Formula	Space group	Functional	Electronic polarizability [Å³ per formula unit]
triclinic BeHMnO₅Si	P1̄, #2	ML-r2SCAN	9
monoclinic Al₇N₈Y	Cm, #8	ML-r2SCAN	23
α-Cr₂K₂O₇	-	ML-r2SCAN	16
monoclinic Ge₂Se₃₁Sr₃₂Te₃	P2₁/c, #14	ML-r2SCAN and r2SCAN+rVV10	85
trigonal AsLaO₆Ru	P312, #149	ML-HSE06	15
triclinic Ag₃F₈Tl	P1, #1	ML-PBEsol+U	25
monoclinic CsI₄KZn	P2₁/m, #11	ML-HSE06	30
rhombohedral F₁₂HfMgMnSn	R3̄, #148	ML-r2SCAN	14
Y3In8Co4BO24	P-1	ML-r2SCAN	51
triclinic MgO₁₂Te₄	P1, #1	ML-r2SCAN+U and HSE06	27
BeSi2HgP4	C2/m	ML-r2SCAN	28
orthorhombic ISbSe	Pnma, #62	ML-HSE06	17
monoclinic AgBiO₈W₂	C2/m, #12	ML-HSE06	22
Sc2ZrS5	Pnma	ML-r2SCAN	27
CaGa2TiO6	R3	ML-r2SCAN	14
orthorhombic Ba₂CaTe₃	Immm, #71	ML-r2SCAN and r2SCAN+rVV10	34
tetragonal As₂BeSn	I4̄2d, #122	ML-r2SCAN	16
orthorhombic CaO₅Zn₃	Cmcm, #63	ML-r2SCAN+U and HSE06	13
Th3Ni3Bi4	I-43d	ML-r2SCAN	51
Ba4Ru2O9	P21/c	ML-HSE06	32
triclinic MgMnO₅Sn₂	P1̄, #2	ML-r2SCAN+U and HSE06	16
tetragonal Ba₂CaO₁₂Ru₂Sr	I4̄, #82	ML-HSE06	33
orthorhombic Mg₂O₄Sn	Imma, #74	ML-HSE06	8
tetragonal Ca₄Ge₃O₁₂Si	I4cm, #108	ML-HSE06	24
triclinic Ca₄Mg₃Ni₉S₁₄Se₂	P1̄, #2	ML-r2SCAN and r2SCAN+rVV10	78
rhombohedral BaBi₃CaO₈S₂Sb	R3, #146	ML-HSE06	41
InSc2AlO6	C2/c	ML-r2SCAN	14
trigonal CGe	P3m1, #156	ML-HSE06	3.9
Cd5V3O12F	P63/m	ML-HSE06	32
Y5Lu3Ni2O14	Pm	ML-HSE06	37
orthorhombic AlS	Pnma, #62	ML-r2SCAN	6.5
orthorhombic CsMnO₂Tl	Cccm, #66	ML-r2SCAN+U and HSE06	15